Machine-learning estimates, not calculations

compound  functional  remark  work of separation [J/m²]
Fm-3m ScB12(110) on P-43m Cu3TaS4(110)  ML-r2SCAN+rVV10  this method failed a lab check: work of separation  1.73
cubic ScPt3(100) deposited on monoclinic arsenic telluride (100)  ML-r2SCAN+rVV10  this method failed a lab check: work of separation  1.79
Pnma SrHfO3(001) on R-3m RbTmO2(0001)  ML-r2SCAN+rVV10  -  0.28
L12 HfIr3(110) deposited on orthorhombic phosphorus(010)  ML-r2SCAN+rVV10  this method failed a lab check: work of separation  4.01
cubic niobium-tin(110) deposited on rhombohedral SrSn2As2(0001)  ML-r2SCAN+rVV10  -  2.45
Fm-3m SrO(100) on I4/mmm Ba2HfS4(001)  ML-r2SCAN+rVV10  -  0.68
Fm-3m Ag(100) on F-43m HfPdSn(110)  ML-r2SCAN+rVV10  this method failed a lab check: work of separation  2.35
Imma MgB7(011) on P42/mnm MgH2(110)  ML-r2SCAN+rVV10  -  2
gold(001) in contact with titanium monoboride (101)  ML-r2SCAN+rVV10  this method has passed no lab check, and failed one on pairs that react  3.12
antiperovskite Ti3AlN(100) deposited on cubic cesium hexachlorostannate (110)  ML-r2SCAN+rVV10  this method failed a lab check: work of separation  1.41
aluminum(111) in contact with magnesium tungstate (010)  ML-r2SCAN+rVV10  this method failed a lab check: a work of adhesion's change between two substrates  0.64
iridium(111) in contact with Ta-terminated tungsten carbide-structured tantalum nitride (10−12)  ML-r2SCAN+rVV10  this method has passed no lab check, and failed one on pairs that react  5.48
hexagonal magnesium(10-11) deposited on rhombohedral RbSmS2(10-14)  ML-r2SCAN+rVV10  this method failed a lab check: work of separation  0.75
Fm-3m HgF2(110) on P42/mnm MnF2(100)  ML-r2SCAN+rVV10  -  0.71
cubic yttrium dodecaboride (111) deposited on trigonal Ti3O(10-10)  ML-r2SCAN+rVV10  -  5.28
hexagonal aluminum nitride (11-20) deposited on monoclinic indium tantalate (010)  ML-r2SCAN+rVV10  -  2.86